Estimates for ideal, clean interfaces

* Fm-3m Ir(110) on R-3m Sr3V2O8(01-12): surrogate r²SCAN+rVV10 (remark: this method failed a lab check: work of separation) work of separation 1.3 J/m²
* cubic LuMg (100) covered by hexagonal Tb (10-10): surrogate r²SCAN+rVV10 work of separation 2.13 J/m²
* tetragonal Ta2Ni (211) covered by tetragonal Mo2B (001): surrogate r²SCAN+rVV10 work of separation 5.46 J/m²
* orthorhombic Pd3Te2 (110) covered by rhombohedral Ni3S2 (10-11): surrogate r²SCAN+rVV10 work of separation 1.22 J/m²
* rhombohedral RbSmO2 (0001) covered by cubic Mo3Si (111): surrogate r²SCAN+rVV10 (remark: this method failed a lab check: work of separation) work of separation 0.58 J/m²
* cubic Ca (100) covered by cubic V3Sb (100): surrogate r²SCAN+rVV10 work of separation 1.77 J/m²
* I4/mmm Pt2Si(100) on Pnma SrZrO3(010): surrogate r²SCAN+rVV10 (remark: this method failed a lab check: work of separation) work of separation 1.29 J/m²
* cubic CeO2 (111) covered by cubic AuZn (111): surrogate r²SCAN+rVV10 (remark: this method failed a lab check: work of separation) work of separation 1.42 J/m²
* orthorhombic Pb2OClF (001) covered by orthorhombic Mo2C (010): surrogate r²SCAN+rVV10 (remark: this method failed a lab check: work of separation) work of separation 1.54 J/m²
* cubic CdS (110) covered by half-Heusler TaRuSb (110): surrogate r²SCAN+rVV10 work of separation 1.89 J/m²
* hexagonal MoN (10-11) covered by hexagonal NbN (10-11): surrogate r²SCAN+rVV10 work of separation 5.54 J/m²
* Os(0001) on IrO2(101) (rutile structure): surrogate r²SCAN+rVV10 (remark: this method has passed no lab check, and failed one on pairs that react) work of separation 3.39 J/m²
* orthorhombic NiGe (001) covered by orthorhombic FeAl6 (100): surrogate r²SCAN+rVV10 work of separation 2.64 J/m²
* R-3m KHoS2(0001) on F-43m BAs(111)A: surrogate r²SCAN+rVV10 work of separation 0.3 J/m²
* orthorhombic TiSi (110) covered by tetragonal TaAs (001): surrogate r²SCAN+rVV10 work of separation 3.25 J/m²
* P21/m HfSe3(001) on Fd-3m Ca2Ta2O7(110): surrogate r²SCAN+rVV10 work of separation 0.31 J/m²
* β-Ta2N (0001) covered by L12 NbIr3 (111): surrogate r²SCAN+rVV10 work of separation 6.08 J/m²
* Ir(001) on Si-ended La2SiO5(010) (X1 oxyorthosilicate structure): surrogate r²SCAN+rVV10 (remark: this method failed a lab check: a work of adhesion's change between two substrates) work of separation 1.13 J/m²
* α-Mg3Sb2 (0001) covered by rhombohedral RbLuSe2 (10-14): surrogate r²SCAN+rVV10 work of separation 0.76 J/m²
* orthorhombic SiSe2 (110) covered by tetragonal Ba3In2O6 (001): surrogate r²SCAN+rVV10 work of separation 0.24 J/m²
* Mg (0001) on a Ta2C (01−12) substrate: surrogate r²SCAN+rVV10 (remark: this method has passed no lab check, and failed one on pairs that react) work of separation 2.57 J/m²
* fluorite-type HgF2 (110) covered by perovskite GdScO3 (100): surrogate r²SCAN+rVV10 work of separation 2.58 J/m²
* cubic Rb2Te (111) covered by β-W (111): surrogate r²SCAN+rVV10 (remark: this method failed a lab check: work of separation) work of separation 1 J/m²
* orthorhombic Y3TaO7 (110) covered by cubic TaN (100): surrogate r²SCAN+rVV10 (remark: this method failed a lab check: work of separation) work of separation 2.02 J/m²